Approximate values: calculated results with some random noise added.

Q: What is the approximate r2SCAN metastable transition level ε(+/0) measured from the VBM for F on O's site next to Si on Zr's site in monoclinic ZrO2 (P21/c)? A: about 3.73 eV.
Within the approximate HSE06 approximation, the E_bind (energy released on pairing) for neutral defects for a complex of a Ga-on-As antisite and a S substitutional on As in gallium arsenide (GaAs) takes the value 1.28 eV.
If approximate HSE06 + spin-orbit coupling is used for the Al-doped a-Ti₀.₃₃(Si,Ge)0.67/Si₀.₅Ge₀.₅ contact (sample 4, dopant on Ge site 4 of the film, next to 2 Ti, 3 Ge and 1 Si), the resulting shift in the Schottky barrier for electrons is about 0.1 eV.
Approximate HSE06 energy of the highest-lying transition state in which the impurity atom moves for Sc migration by the vacancy mechanism in HfO2 (P21/c, monoclinic, on Hf's site, paired with a vacancy of Hf, charge -5) (remark: The guest and the vacancy have formal charges of one sign, so they may repel, and be kept together only by the definition): about 2.46 eV.
